Machine-learning estimates, not calculations

According to ML-estimated HSE06, a cobalt interstitial paired with a cobalt interstitial in m-HfO2 (remark: shallow levels aren't counted) has a transition level above valence band (0/-1) of 4.97 eV.
At the ML-predicted HSE06 level, Te on Si's site next to interstitial Cu in diamond cubic Si (Fd-3m) shows a binding energy (positive if they attract) (between neutral defects) of 0.61 eV.
According to ML-predicted HSE06, a cobalt interstitial paired with sulfur at the oxygen position in B4 ZnO (remark: shallow levels aren't counted) has a transition level below conduction band (+3/+2) of 2.22 eV.
According to ML-estimated HSE06, a sodium interstitial paired with magnesium at the aluminum position in wurtzite AlN has a binding energy (positive if they attract) (between neutral defects) of 5.7 eV.
At the estimated HSE06 level, a chlorine interstitial paired with rhenium at the molybdenum position in 2H-MoS2 shows a binding energy (positive if they attract) (Re_Mo(+1) + Cl_i(0) → Re_Mo–Cl_i(+1)) of 0.24 eV.
According to ML-HSE06, P on B's site next to Sn on B's site in BN (F-43m) (remark: shallow levels aren't counted) has a transition level above valence band (+3/+1) of 3.28 eV.
At the ML-r2SCAN level, bromine hopping between interstitial positions in bulk 2H-WS2 (P63/mmc, No. 194) (q = -1) shows a migration barrier of 1.07 eV.
According to ML-estimated HSE06, an iron interstitial paired with selenium at the oxygen position in B1 MgO has a binding energy (positive if they attract) (Se_O(0) + Fe_i(+3) → Se_O–Fe_i(+3)) of 0.51 eV.
According to surrogate HSE06, phosphorus at the nitrogen position paired with sodium at the silicon position in Si2N2O (Cmc21, No. 36) (remark: shallow levels aren't counted) has a transition level below conduction band (-1/-2) of 3.23 eV.
At the estimated HSE06 level, phosphorus at the oxygen position paired with fluorine at the oxygen position in anatase TiO2 (remark: shallow levels aren't counted) shows a transition level above valence band (+6/0) of 2.56 eV.
According to ML-estimated HSE06, As on Si's site next to B on Si's site in α-quartz SiO2 (P3221) has a binding energy (positive if they attract) (As_Si(+1) + B_Si(0) → As_Si–B_Si(+1)) of 0.28 eV.
At the ML-r2SCAN level, Hf migration by the vacancy mechanism in Y2O3 (Ia-3) (bixbyite, on Y's site, paired with a vacancy of Y, charge -2) shows a migration barrier of 3.15 eV.
According to ML-estimated HSE06, substitutional tin paired with substitutional beryllium in diamond-cubic Ge has a binding energy (positive if they attract) (Fermi level at the conduction band's bottom) of 0.01 eV.
At the estimated HSE06 level, a beryllium interstitial paired with a beryllium interstitial in alpha-GaN shows a binding energy (positive if they attract) (Fermi level at mid-gap) of -1.53 eV.
At the ML-predicted HSE06 level, manganese hopping between interstitial positions in corundum Al2O3 (R-3c, No. 167) (q = 0) shows a migration barrier of 2.39 eV.
According to ML-HSE06, a beryllium interstitial paired with silicon at the zinc position in InGaZnO4 (P2/m, No. 10) (an ordered alloy) (remark: shallow levels aren't counted) has a transition level below conduction band (+4/+2) of 0.23 eV.